# A fitted model's guesses for materials that may not exist (not calculations)

According to ML-r²SCAN, NbNiAsO6 [C2/m] has a bulk modulus of 177 GPa.